Rough figures, taken from calculations and perturbed at random

compound & symmetry & case & functional & result \\
\hline
polar orthorhombic HfO2 & - & substitutional C on the O site as a nearest neighbour of a vacancy left by a missing O atom & approximate HSE06 & binding energy (positive if they attract) (between neutral defects) 2.64 eV \\
4H-SiC & P63mc & Ga on the Si sublattice and Cl on the C sublattice on neighbouring sites & approximate HSE06 & complex binding energy, Cl_C(0) + Ga_Si(-1) → Cl_C–Ga_Si(-1) 0.83 eV \\